Sr6Cu(CN2)2N3 (P21/c) by ML-GW (G0W0 from r2SCAN) → predicted band gap 2.41 eV
aluminum arsenide (001) contacted by LaOs2 by ML-r2SCAN with HSE06 band edges (remark: this method failed a lab check) → electron barrier 0.52 eV